Rough figures, taken from calculations and perturbed at random.

For the work of separation of pyrochlore bismuth ruthenate (100) on top of cubic magnesium ditelluride (100) (remark: this method failed a lab check: work of separation), approximate r2SCAN+rVV10 yields about 0.8 J/m².
Next is a defect pair of substitutional hafnium on the germanium site and substitutional phosphorus on the germanium site in quartz-type germanium dioxide, where approximate HSE06 puts the binding energy (positive if they attract) (between neutral defects) at about 0.6 eV.
For reference, the approximate HSE06 metastable transition level above valence band (0/-1) for a defect pair of substitutional lanthanum on the hafnium site and a hydrogen interstitial defect in zircon-type hafnium silicate is 6.5 eV.
Result for diffusion of interstitial argon in zinc blende boron arsenide (F-43m, no. 216, neutral charge state), approximate HSE06 level, migration barrier (in all three dimensions): about 2.06 eV.
Modelling a defect pair of substitutional aluminum on the hafnium site and an oxygen-site vacancy in polar orthorhombic hafnium oxide (Pca2₁, no. 29) with approximate HSE06, one finds that the binding energy (positive if they attract) (Al_Hf(0) + v_O(+2) → Al_Hf–v_O(+2)) is 0.85 eV.
According to approximate r2SCAN, the segregation energy (from the interior of In0.5Al0.5P) for silicon incorporated on aluminum, gallium or indium sites at the interface between In₀.₅Al₀.₅P and the In₀.₅Ga₀.₅P(001) substrate (1.55×10¹⁴ atoms/cm²) equals -0.19 eV.
